Estimated by a model fitted to DFT

{"compound": "wurtzite AlN", "system": "C on Al's site next to S on N's site", "method": "estimated HSE06", "fixed-charge binding energy for C_Al(-3) + S_N(+1) → C_Al–S_N(-2) [eV]": 3.73}